1. Cs₂Y₄Se₇ in P2₁/m: ML-r2SCAN predicted band gap 2.0 eV